Machine-learning estimates, not calculations

Calculations on P6/mmm YCu5(0001) on P-3m1 Ti2O(0001) with surrogate r2SCAN+rVV10 yield a work of separation W_sep of 4.24 J/m². Calculations on a Cu(001) coating on NbO(110) (niobium monoxide type) with surrogate r2SCAN+rVV10 (remark: this method has passed no lab check, and failed one on pairs that react) yield a work of separation W_sep of 2.61 J/m². Calculations on C2/m TaTe2(20-1) on P4/mmm NbIr(100) with surrogate r2SCAN+rVV10 yield a work of separation W_sep of 1.87 J/m². With surrogate r2SCAN+rVV10, we obtain for I4/mcm Nb5Si3(101) on P63/mmc V2AlC(0001) a work of separation W_sep of 4.9 J/m².